Machine-learning estimates, not calculations

## Ir(001) on LiCl(110) (rock salt structure)
estimated r2SCAN+rVV10 results
remark: this method failed a lab check: a work of adhesion's change between two substrates
ideal work of separation: 0.7 J/m^2